Machine-learned estimates follow: all values approximate what the named method would give, and none is a calculation or measurement. Some random noise has been added.

The ML-hybrid DFT (HSE06) number for the binding energy Eb (neutral defects, > 0 is attractive) of the Niᵢ–Auᵢ center in zinc-blende Si₀.₅Ge₀.₅ (atomically ordered alloy) is 0.8 eV.
Q: What is the ML-DFT (r2SCAN) relaxed work of separation (impurity left on the energetically preferred surface) for a layer of Ni (111) on a substrate of rutile-structured SnO$_{2}$ (100) with 9.9 atoms of B per square nanometre sandwiched between them (remark: not checked against measurements)? A: 2.78 J/m2.
Property: pairing energy (neutral pair from neutral constituents, energy released on pairing); system: a Ba_Ga-Vac_O pair in beta-gallium oxide (C2/m, no. 12); ML-hybrid DFT (HSE06) value: 4.7 eV.
Method: ML-hybrid DFT (HSE06); property: pair binding energy for neutral pair from neutral constituents (> 0 is attractive); structure: La on Si's site next to interstitial Co in diamond cubic Si (Fd-3m); value: 2.2 eV.
The pair binding energy (positive = bound) for neutral pair from neutral constituents for the Ag_Si-Ga_Si complex in elemental silicon, according to ML-hybrid DFT (HSE06), is 0.5 eV.
The total binding energy that ML-hybrid DFT (HSE06) assigns to the vacancy-dopant cluster Sn3BeV in diamond cubic Si (Fd-3m) (remark: all defects neutral) is about 4.3 eV.
We consider Ni (111) deposited over S at an areal density of 5.0 nm^-2 on Hf-terminated orthorhombic perovskite-structured SrHfO$_{3}$ (010) (remark: this method failed a lab check: a work of adhesion's change between two substrates), for which the ML-r2SCAN+rVV10 relaxed work of separation is 0.59 J/m2.
ML-r2SCAN+rVV10 predicts the relaxed film-substrate work of separation for the RuAl (110)/rhombohedral perovskite-structured LaAlO$_{3}$ (10-14) stack with 1.1e15 N atoms per square centimetre between the layers (remark: this method failed a lab check: a work of adhesion's change between two substrates) to be 1.3 J/m2.
The interface segregation energy (lowest-energy interface site minus semiconductor bulk site) that ML-DFT (r2SCAN) assigns to the F_i defect at the Ge (001) face beneath a layer of Au (fcc) (remark: an idealized interface) is 0.2 eV.
The segregation energy (minimum dopant energy over interface sites minus its energy within the semiconductor) for one Li atom in an interstitial position at the buried interface of VSi$_{2}$-covered Si (110) (remark: an idealized interface), according to ML-DFT (r2SCAN), is -0.6 eV.
